compound & symmetry & case & theory & result \\
\hline
Zn2GaAgRu4O12 & P-1 & at 300 K & ML-r2SCAN+U & lattice thermal diffusivity 1.9 mm²/s \\
monoclinic Li$_{6}$La$_{3}$Bi$_{7}$Te$_{6}$S$_{12}$ & P2/m, monoclinic & - & ML-r2SCAN+rVV10 shifted to the HSE06 gap & estimated onset above band gap 0.50 eV \\